Surrogate-model predictions

| crystal | space group | system | method | result |
|---|---|---|---|---|
| polar orthorhombic HfO2 | - | Se_O-Co_i pair | surrogate HSE06 | binding energy for all-neutral constituents 0.44 eV |
| 3C-SiC | - | nearest-neighbour configuration of a single N interstitial and the Sr_Si substitutional defect | ML-HSE06 | binding energy (positive if they attract) (Fermi level at the valence band's top) 0.99 eV |
| diamond-cubic Ge | - | nearest-neighbor pair of a potassium atom at an interstitial site and a carbon atom occupying a germanium site | estimated HSE06 | binding energy (positive if they attract) (between neutral defects) -0.05 eV |
| silicon | - | Be at a Si site beside Au on the Si site | estimated HSE06 | reaction energy gain for Au_Si(+1) + Be_Si(-2) + 2 h⁺ → Au_Si–Be_Si(+1) 1.7 eV |
| zinc-blende GaAs | - | single Co interstitial as a nearest neighbour of Li at an interstitial site | estimated HSE06 | binding energy with the Fermi level at the conduction band's bottom -0.05 eV |
| monoclinic ZrO2 | - | complex of N on the O site and Re at a Zr site | estimated HSE06 | binding energy of the 0 complex 0.68 eV |
| orthorhombic Si2N2O | - | Ag on the Si sublattice as a nearest neighbour of a single Al atom replacing Si | surrogate HSE06 | complex binding energy, Ag_Si(-3) + Al_Si(-1) → Ag_Si–Al_Si(-4) -1.77 eV |
| β-Ga2O3 | - | Y on Ga's site next to interstitial O | ML-HSE06 | binding energy with the Fermi level at the conduction band's bottom 1.04 eV |
| zinc-blende ZnS | F-43m | vacancy left by a missing Zn atom and one Mn atom in place of a host Zn atom side by side | ML-HSE06 | binding energy (positive if they attract) (Mn_Zn(0) + v_Zn(-2) → Mn_Zn–v_Zn(-2)) 0.15 eV |
| diamond | - | B_C-Cu_C complex | estimated HSE06 | binding energy (positive if they attract) (B_C(-1) + Cu_C(-1) → B_C–Cu_C(-2)) -0.27 eV |
| wurtzite AlN | P63mc | Se_N-Cl_i pair | estimated HSE06 | binding energy (positive if they attract) (between neutral defects) 2.89 eV |
| hexagonal GaN | - | Fe on Ga's site next to Mn on Ga's site | ML-HSE06 | binding energy when E_F lies at the conduction band's bottom -0.22 eV |
| bixbyite Y2O3 | - | complex of an Al_Y substitution and a Li_i interstitial | ML-estimated HSE06 | binding energy (attraction positive) for Al_Y(+1) + Li_i(+1) → Al_Y–Li_i(+2) 0.35 eV |
| wurtzite ZnO | - | Fe at an interstitial site paired with Si occupying one Zn site at nearest-neighbour distance | estimated HSE06 | binding energy (positive if they attract) (Si_Zn(+2) + Fe_i(0) → Si_Zn–Fe_i(+2)) -0.15 eV |
| zinc-blende InP | - | S_P-Fe_i pair | ML-predicted HSE06 | pair binding energy for a Fermi level at the conduction band's bottom 0.06 eV |
| InGaZnO4 | P2/m | Ca_In-V_Zn pair, an ordered alloy | estimated HSE06 | complex binding energy for total charge -3 -0.65 eV |